Approximate values: calculated results with some random noise added.

The trap level Et − Ev (2+/4+) for the S-vacancy pair (SO–VO) in monoclinic Ga2O3, according to approximate r²SCAN, is about 0.1 eV.
Applied to the Mg-C pair (Mg_C–C_i) in cubic diamond (C) (remark: Mg_C–C_i(+1) has rearranged away from the named sites), approximate HSE gives the trap level Et − Ev (1-/1+) as 3.1 eV.
In the approximate PBE0 description of the Ga-Zn pair (GaAl–ZnAl) in wurtzite AlN, the trap level Et − Ev (0/1+) is 0.75 eV.
Within approximate r²SCAN, the trap level Et − Ev (0/1+) for Ge on C's site next to Mg on C's site in C (Fd-3m) comes to 0.3 eV.
Result for the Al-Al pair (AlSi–AlSi) in beta-Si3N4, approximate HSE level, trap level Et − Ev (1-/0): about 0.75 eV.
For Ga on Al's site next to N on O's site in α-Al2O3 (R-3c), the approximate PBE0 trap level Et − Ev (0/1+) is 1.74 eV.
The approximate r²SCAN number for the trap level Et − Ev (2+/3+) of the Ca-vacancy pair (CaAl–VAl) in α-Al2O3 (remark: Ca_Al–v_Al(+3) can rearrange into a lower defect; the host may rearrange around Ca_Al–v_Al(+3); Ca_Al–v_Al(+2) can rearrange into a lower defect; the host may rearrange around Ca_Al–v_Al(+2); Ca_Al–v_Al can rearrange into a lower defect) is about -1.0 eV.
Modelling the F-P pair (FN–PN) in wurtzite GaN with approximate r²SCAN, one finds that the trap level Et − Ev (0/2+) is 2.11 eV.
For a system consisting of the C-vacancy pair (CO–VO) in beta-Ga2O3 (C2/m), the approximate PBE0 trap level Et − Ev (2-/0) is 4.02 eV.
[approximate r²SCAN] The trap level Et − Ev (1-/1+) for the F-Y pair (FO–YAl) in α-Al2O3 is 6.8 eV.
The table lists the approximate PBE0 trap level Et − Ev (2-/0) for the Ca-Ge pair (CaAl–GeAl) in w-AlN as about 5.78 eV.
Approximate PBE0 predicts the trap level Et − Ev (1-/0) for the Ag-vacancy pair (AgZn–VZn) in B4 ZnO to be 1.29 eV.
For the trap level Et − Ev (0/1+) for the Be-Si pair (BeGa–SiGa) in beta-Ga2O3, the approximate PBE0 value is about 0.6 eV.
Result for the Sn-F pair (Sn_Si–F_i) in diamond cubic Si (Fd-3m), approximate HSE level, trap level Et − Ev (1-/1+): 0.31 eV.
